Neural-network predictions for materials that may not exist (not calculations):

monoclinic Ag1 O8 Pt1 S2 (space group P2$_1$/c, monoclinic) was studied in ML-r2SCAN and PBEsol+U, where its static k value equals 8.5.